Estimates, from a fitted model

compound | ML-estimated thermal conductivity [W/(m K)]
Zr3Sb4Pd3 2.97
SnSb₄Se₇ 0.74
Al₂BiAs 11.4
VOsSb 10.7
Rb₂Te₂O₅ (P2₁/c, no. 14) 1.28
Pt₂.₁Ni₀.₉Ga 22.8
R-3m KAsS2 1.52
Bi₂SeS₂ 1.02
Zn₀.₀₄Mg₀.₉₆O (Fm3̄m, no. 225) 21.3
Sr3Mo3H13CO20 1.33
Li₃NbS₃.₁Se₀.₉ 1.88
NbCl3 2.55
CoBr 3.02
Fd-3m In5Cu0.23Ag0.77S8 2.41
Yb₁₂GdRu₄ 2.91
lithium aluminum disulfide (LiAlS₂) (Pna2₁, no. 33) 10.2
NiAsSe3 2.91
TlCrWO6 2.95
KAg2I3 0.187
Cu₂SiO₄ 5.4
Y₀.₃Ho₀.₇ 9.4
LiBiSe₂ 0.81
InSbRh4Se9 1.33
ScMnSb 6.2